Surrogate-model predictions

crystal & case & theory & remark & result \\
\hline
rock-salt MgO & P on the Mg site beside substitutional Cl on the O sublattice & ML-predicted HSE06 & shallow levels aren't counted & position of the 0/-1 level above the VBM 5.75 eV \\
α-Al2O3 & first-neighbour pair formed by a single Sn atom replacing Al and Se substituting for O & ML-estimated HSE06 & shallow levels aren't counted & location of ε(+1/-1) above the valence band edge 5.71 eV \\